Estimated by a model fitted to DFT

{"compound": "orthorhombic WTe₂(001)/orthorhombic Si₂N₂O(100) interface", "method": "surrogate r2SCAN+rVV10", "remark": "this method failed a lab check: work of separation", "work of separation [J/m²]": 0.35}
{"compound": "tetragonal NbAs(001)/tetragonal NbPd₃(101) interface", "method": "surrogate r2SCAN+rVV10", "work of separation [J/m²]": 4.76}
{"compound": "orthorhombic BeAl₂O₄(010)/cubic BaSnO₃(100) interface", "method": "surrogate r2SCAN+rVV10", "work of separation [J/m²]": 1.76}
{"compound": "cubic AuZn(111)/cubic Nb₃Te(100) interface", "method": "surrogate r2SCAN+rVV10", "work of separation [J/m²]": 3.06}
{"compound": "orthorhombic IrSi(101)/orthorhombic SrH₂(011) interface", "method": "surrogate r2SCAN+rVV10", "remark": "this method failed a lab check: work of separation", "work of separation [J/m²]": 1.39}
{"compound": "Ru(0001)–Zr-terminated SrZrO₃(101) interface", "method": "surrogate r2SCAN+rVV10", "remark": "this method failed a lab check: a work of adhesion's change between two substrates", "work of separation [J/m²]": 1.61}
{"compound": "tetragonal TiAl₃(101)/SiO₂(100) (I4̄2d) interface", "method": "surrogate r2SCAN+rVV10", "remark": "this method failed a lab check: work of separation", "work of separation [J/m²]": 2.47}
{"compound": "Ni(111)–TiB(101) interface", "method": "surrogate r2SCAN+rVV10", "remark": "this method has passed no lab check, and failed one on pairs that react", "work of separation [J/m²]": 4.03}
{"compound": "hexagonal Ta₂AlC(0001)/cubic MgPd(110) interface", "method": "surrogate r2SCAN+rVV10", "work of separation [J/m²]": 3.59}
{"compound": "tetragonal Sn(110)/cubic BaZrO₃(100) interface", "method": "surrogate r2SCAN+rVV10", "remark": "this method failed a lab check: work of separation", "work of separation [J/m²]": 0.64}
{"compound": "hexagonal Zr₅Si₃(101̄0)/cubic Al(110) interface", "method": "surrogate r2SCAN+rVV10", "work of separation [J/m²]": 3.3}
{"compound": "hexagonal WN(0001)/monoclinic SrBiO₃(101̄) interface", "method": "surrogate r2SCAN+rVV10", "remark": "this method failed a lab check: work of separation", "work of separation [J/m²]": 3.95}
{"compound": "cubic NdPt₂(110)/cubic InSb(110) interface", "method": "surrogate r2SCAN+rVV10", "remark": "this method failed a lab check: work of separation", "work of separation [J/m²]": 1.88}
{"compound": "Fd-3m LaPt2(100) on Cmcm ScGe2(010)", "method": "surrogate r2SCAN+rVV10", "work of separation [J/m²]": 2.96}
{"compound": "tetragonal W₂B(211)/cubic CuI(110) interface", "method": "surrogate r2SCAN+rVV10", "remark": "this method failed a lab check: work of separation", "work of separation [J/m²]": 1.64}
{"compound": "I4/m Ti5Te4(100) on I41/a SrMoO4(112)", "method": "surrogate r2SCAN+rVV10", "remark": "this method failed a lab check: work of separation", "work of separation [J/m²]": 0.38}
{"compound": "P63/mmc Ti(0001) on Fm-3m Ac(110)", "method": "surrogate r2SCAN+rVV10", "work of separation [J/m²]": 2.33}
{"compound": "Os(0001) on Ni2B(112) (CuAl2 structure)", "method": "surrogate r2SCAN+rVV10", "remark": "this method has passed no lab check, and failed one on pairs that react", "work of separation [J/m²]": 4.82}
{"compound": "orthorhombic Sb₂S₃(101)/rhombohedral CaCN₂(011̄2) interface", "method": "surrogate r2SCAN+rVV10", "work of separation [J/m²]": 0.36}
{"compound": "orthorhombic NdScO₃(001)/orthorhombic FeAs₂(001) interface", "method": "surrogate r2SCAN+rVV10", "work of separation [J/m²]": 1.62}
{"compound": "orthorhombic ScGe₂(021)/orthorhombic BaB₂Se₆(001) interface", "method": "surrogate r2SCAN+rVV10", "remark": "this method failed a lab check: work of separation", "work of separation [J/m²]": 0.44}
{"compound": "cubic ZrC(100)/cubic FeCo(110) interface", "method": "surrogate r2SCAN+rVV10", "work of separation [J/m²]": 3.1}
{"compound": "cubic Nb(110)/orthorhombic PbBr₂(001) interface", "method": "surrogate r2SCAN+rVV10", "remark": "this method failed a lab check: work of separation", "work of separation [J/m²]": 1.62}
{"compound": "C2/m CoGe(001) on Pa-3 RuS2(100)", "method": "surrogate r2SCAN+rVV10", "remark": "this method failed a lab check: work of separation", "work of separation [J/m²]": 2.2}